The following values are all machine-learning estimates of the named functional's results, rather than calculations or measurements. Some random noise has been added.

For an oxygen–beryllium defect pair (Oᵢ–Be_Sr) in tetragonal strontium titanium oxide (I4/mcm), estimated HSE06 hybrid DFT gives the binding energy of the complex (neutral defects, > 0 is attractive) as 0.56 eV.
Density functional theory with estimated HSE06 hybrid DFT puts the pair binding energy (neutral pair from neutral constituents, > 0 is attractive) for a defect pair of silver at an interstitial site and a rhenium dopant on a gallium site in zinc-blende gallium antimonide at 1.0 eV.
For the binding energy of a single titanium adatom directly beside an extra niobium atom on the monolayer in single-layer WS2 (remark: all defects neutral), estimated HSE06 hybrid DFT yields 1.5 eV.
Estimated binding energy (neutral defects, positive = bound) for La on Zr's site next to Mg on Zr's site in ZrSiO4 (I41/amd) (estimated HSE06 hybrid DFT): 0.2 eV.
Within estimated HSE06 hybrid DFT, the binding energy (neutral pair from neutral constituents, positive = bound) for Ge incorporated on the B sublattice adjacent to an interstitial Au atom in h-boron nitride comes to 3.7 eV.
Applied to interstitial Mn next to interstitial Pt in zinc-blende GaSb (F-43m), estimated HSE06 hybrid DFT gives the binding energy for neutral pair from neutral constituents (positive = bound) as 1.4 eV.
What does estimated HSE06 hybrid DFT give for the E_bind for neutral defects (positive means attraction) of S on O's site next to interstitial vanadium in Cu2O (Pn-3m)? about -0.18 eV.
Estimated pairing energy (energy cost of separating the pair) for neutral pair from neutral constituents for interstitial Fe next to interstitial Pt in HfZrO4 (Pc, an ordered alloy) (estimated HSE06 hybrid DFT): 1.1 eV.
